Machine-learning estimates, not calculations

[surrogate r²SCAN+rVV10] I4/mmm NbPd3(112) on Pnma K2SO4(100) (remark: this method failed a lab check: work of separation): interface separation energy = 0.4 J m-2
[surrogate r²SCAN+rVV10] orthorhombic HfSi2(021) with a monoclinic NbAs2(10-1) overlayer: interface separation energy = 1.6 J m-2